## amorphous Si78Mg16La6 oxide
ML-HSE06 results
remark: a learned potential made the glass
estimated bandgap with tail states: 5.7 eV

## amorphous Si65Ti35 oxide
ML-r²SCAN results
remark: a learned potential made the glass
estimated bandgap with tail states: 3.4 eV

## Si<sub>0.9</sub>Y<sub>0.06</sub>Ta<sub>0.04</sub>O<sub>1.42</sub>N<sub>0.38</sub> glass
ML-HSE06 results
remark: a learned potential made the glass
estimated bandgap with tail states: 4.3 eV

## Ta<sub>0.47</sub>Ge<sub>0.32</sub>Sr<sub>0.13</sub>Ti<sub>0.08</sub>O<sub>1.92</sub>N<sub>0.12</sub> glass
ML-HSE06 results
remark: a learned potential made the glass
estimated bandgap with tail states: 4.2 eV

## amorphous La58Si42 oxynitride with 12% N
ML-r²SCAN results
remark: a learned potential made the glass
estimated bandgap with tail states: 3.7 eV

## amorphous Ta73S15Sc12 oxide
ML-HSE06 results
remark: a learned potential made the glass
estimated bandgap with tail states: 4.6 eV

## Te<sub>82</sub>Ge<sub>14</sub>Sb<sub>4</sub> glass
ML-r2SCAN+D3 results
remark: a learned potential made the glass
estimated electronic band gap ignoring tail states: 0.9 eV

## La<sub>2</sub>O<sub>3</sub>–SnO<sub>2</sub>–SiO<sub>2</sub> glass (37.9 mol% La<sub>2</sub>O<sub>3</sub>, 42.8 mol% SnO<sub>2</sub>, 19.3 mol% SiO<sub>2</sub>)
ML-r²SCAN results
remark: a learned potential made the glass
estimated bandgap with tail states: 3.6 eV

## Al<sub>2</sub>O<sub>3</sub>–SiO<sub>2</sub>–Sc<sub>2</sub>O<sub>3</sub> glass (34.1 mol% Al<sub>2</sub>O<sub>3</sub>, 48.5 mol% SiO<sub>2</sub>, 17.4 mol% Sc<sub>2</sub>O<sub>3</sub>)
ML-HSE06 results
remark: a learned potential made the glass
estimated bandgap with tail states: 5.5 eV

## Al<sub>2</sub>O<sub>3</sub>–SiO<sub>2</sub>–Sc<sub>2</sub>O<sub>3</sub> glass (40.2 mol% Al<sub>2</sub>O<sub>3</sub>, 42.5 mol% SiO<sub>2</sub>, 17.3 mol% Sc<sub>2</sub>O<sub>3</sub>)
ML-r²SCAN results
remark: a learned potential made the glass
estimated bandgap with tail states: 4.3 eV

## amorphous Co69Si31 oxynitride with 9% N
ML-HSE06 results
remark: a learned potential made the glass
estimated bandgap with tail states: 3.9 eV

## Si<sub>0.73</sub>La<sub>0.19</sub>Y<sub>0.08</sub>O<sub>1.05</sub>N<sub>0.54</sub> glass
ML-r²SCAN results
remark: a learned potential made the glass
estimated bandgap with tail states: 3.4 eV